Estimates, from a fitted model

Columns: ML-estimated heat conductivity [W/(m K)]; ML-estimated volume per atom V₀ [Å^3]; ML-estimated incompressibility [gigapascals]; ML-estimated hardness [GPa]
HfK$_{2}$S$_{6}$Te is 1.06 26 26.3 1.71
SnEuSbF$_{10}$ is 1.23 15.5 34.3 2.94
Ta3S4 (C2/m) is 3.39 18.5 112 6.9
TlNa$_{9}$Te$_{5}$ is 1.00 31 20.8 0.87
AgZnBi is 20.3 22 60 1.35
AgBi2 is 14.4 27 56 1.30
GaBa$_{3}$Sb$_{3}$ is 0.86 38 30.6 2.16
BiLi$_{3}$Se$_{3}$ is 0.73 22 29.4 1.28
In0.02Sr1.98Nb2O7 is 1.37 13.6 112 6.7
BaH$_{4}$O$_{6}$S is 1.08 11.4 33.7 1.13
BiSe$_{3}$ is 0.91 27 27.6 1.01
PbNi0.02C0.98 is 12.2 19.1 79 4.73
TiCBi is 16.7 17.3 85 6.5
GaFeTe$_{3}$ is 1.82 27 33.8 1.89
HoPt1.5Zn0.5 is 17.9 18.6 143 6.4
RbPb2I5 (I4/mcm) is 0.340 40 12.0 0.397